Rough figures, taken from calculations and perturbed at random

Crystal; Space group; Case; Method; Result
monoclinic HfO2; P21/c; empty O lattice site as a nearest neighbour of Y occupying one Hf site; approximate HSE06; binding energy of the -2 complex -0.61 eV
Al2O3; C2/m; 0 state of S in interstitial configuration, θ-phase; approximate r2SCAN; kinetic barrier to long-range diffusion (along [0 1 0]) 0.33 eV